At the ML-r2SCAN level, monoclinic CoHg3Rh2 (P2/c) shows a plasma frequency ωp of 3.68 eV.
At the ML-r2SCAN level, Ru4Al3P (Pmmm) shows a predicted energy gap of 0.00 eV.
At the ML-r2SCAN, without spin-orbit coupling, over all directions level, tetragonal Na2GaAlO4 (I-4) shows a me* of 0.42 mₑ.
According to ML-r2SCAN, a-SiO2/a-HfO2 (oxide layer: 75% Nb + 25% Ce) (remark: a learned potential made the glass; this method failed a lab check; the HfO2 is largely crystalline) has a threshold voltage shift ΔVth of -0.384 V.
At the ML-RPBE level, a hexagonal Y6TiS2(11-21) slab (P-62m) shows a RPBE ΔE_ads(*N) of -2.99 eV.
According to ML-r2SCAN, orthorhombic V2Rh3Cu (Cmmm) has a formation energy of -0.32 eV atom⁻¹.
According to ML-r2SCAN, YZn2Ga3 (P4332) has a plasma frequency ωp of 4.31 eV.
At the ML-r2SCAN level, rhombohedral AgSn2Au (R-3m) shows a bulk modulus B of 76 GPa.
At the ML-r2SCAN level, orthorhombic Sc2Zn3Ge (Pmc21) shows a plasma frequency ωp of 2.92 eV.
According to ML-r2SCAN, a Va_Ge× center in monoclinic Ni2Cu8Ge (C2/m) (μ_Ge at the Ge-rich limit) has a formation energy E_f of 1.51 eV.
According to ML-r2SCAN+rVV10, the (100) surface of CsKTa2Te2S4 (Cmc21) has a surface energy γ of 0.22 J m-2.
According to ML-r2SCAN, GeZr3O8 (P2) has a r2SCAN electronic dielectric constant of 4.73.
According to ML-r2SCAN, NdAl(BO3)2 (R-3) (remark: 4f levels left out) has a predicted energy gap of 5.81 eV.
At the ML-r2SCAN with HSE06 band edges level, Cr on Ga's site in GaAlO3 (R32) (remark: further charges may be stable) shows an E(−1/0) - E_VBM of 5.93 eV.
At the ML-r2SCAN level, Mg2GeS4 (Pnma) shows a me* of 0.68 mₑ.
At the ML-r2SCAN level, trigonal Zr3Sc6MnNi2 (P-3m1) shows a bulk resistivity at room temperature of 118 uOhm cm.